At the ML-r²SCAN+rVV10 level, a BaMg₂Bi₂(0001) (P3̄m1)/CaZn₂P₂(0001) (P3̄m1) junction (remark: this method failed a lab check) shows an interfacial work of separation of 0.87 J/m2. According to ML-r²SCAN+rVV10, a RbF(100) (Fm3̄m)/La₂O₂Se(011̄1) (P3̄m1) junction (remark: this method failed a lab check) has an interfacial work of separation of 0.43 J/m2. At the ML-r²SCAN+rVV10 level, an AgLaOS(102) (P4/nmm)/Ta₂Ni(110) (I4/mcm) junction (remark: this method failed a lab check) shows an interfacial work of separation of 2.97 J/m2. According to ML-r²SCAN+rVV10, a ZnGa₂O₄(110) (Fd3̄m)/InN(101̄0) (P6₃mc) junction (remark: this method failed a lab check) has an interfacial work of separation of 1.73 J/m2.